{"formula": "Co10Cu3Ir3O24", "sg": "R-3m", "xc": "ML-r2SCAN+U", "estimated band gap [eV]": 0.00}
{"formula": "Cs6Au5I", "sg": "P3", "xc": "ML-r²SCAN", "estimated band gap [eV]": 2.21}
{"formula": "TiPd2Au4", "sg": "C2/m", "xc": "ML-r²SCAN", "estimated band gap [eV]": 0.00}
{"formula": "Cs2RbVO4", "sg": "P2_1/c", "xc": "ML-r²SCAN", "estimated band gap [eV]": 4.33}
{"formula": "MgBi10Au2I2O18", "sg": "C222_1", "xc": "ML-r²SCAN", "estimated band gap [eV]": 1.54}
{"formula": "Pd2Au3", "sg": "R-3m", "xc": "ML-r²SCAN", "estimated band gap [eV]": 0.00}
{"formula": "Er4Sb3Te", "sg": "P2/c", "xc": "ML-r2SCAN+rVV10", "remark": "4f levels left out", "estimated band gap [eV]": 0.00}
{"formula": "LaLuAl2O6", "sg": "R3", "xc": "ML-r²SCAN", "estimated band gap [eV]": 5.07}
{"formula": "Tl3Se2", "sg": "Cm", "xc": "ML-r²SCAN", "estimated band gap [eV]": 0.06}
{"formula": "AlAsS", "sg": "Cc", "xc": "ML-vdW-DF3-opt2", "estimated band gap [eV]": 0.82}
{"formula": "Cs8Au3Cl4", "sg": "C2/m", "xc": "ML-r2SCAN+rVV10", "estimated band gap [eV]": 0.00}
{"formula": "germanium(II) oxide", "sg": "Pnma", "xc": "ML-r2SCAN+rVV10", "estimated band gap [eV]": 1.96}
{"formula": "Sr3TlC", "sg": "Pm-3m", "xc": "ML-r²SCAN", "estimated band gap [eV]": 0.00}
{"formula": "TaNb5MoBi", "sg": "Pmm2", "xc": "ML-r²SCAN", "estimated band gap [eV]": 0.00}
{"formula": "Li2ZnSnS4", "sg": "Pc", "xc": "ML-r²SCAN", "estimated band gap [eV]": 2.74}
{"formula": "WSc2C3", "sg": "P4/mmm", "xc": "ML-r²SCAN", "estimated band gap [eV]": 0.00}
{"formula": "CaHf12Cr3AsS24", "sg": "C2", "xc": "ML-r2SCAN+rVV10", "estimated band gap [eV]": 0.00}
{"formula": "Mg3ZnON2", "sg": "P4/mmm", "xc": "ML-r²SCAN", "estimated band gap [eV]": 0.79}
{"formula": "KSrCrRuO6", "sg": "F-43m", "xc": "ML-r2SCAN+U", "estimated band gap [eV]": 0.00}
{"formula": "AlTe2S3", "sg": "P6_3/mmc", "xc": "ML-r²SCAN", "estimated band gap [eV]": 0.00}
{"formula": "Ti2CuSiNi6", "sg": "Cm", "xc": "ML-r²SCAN", "estimated band gap [eV]": 0.00}
{"formula": "Ni3TiP12", "sg": "R-3", "xc": "ML-r²SCAN", "estimated band gap [eV]": 0.00}
{"formula": "SrInBi2", "sg": "C2/c", "xc": "ML-r2SCAN+rVV10", "estimated band gap [eV]": 0.00}
{"formula": "Y5Ni3P4Pd", "sg": "P4/nmm", "xc": "ML-r²SCAN", "estimated band gap [eV]": 0.00}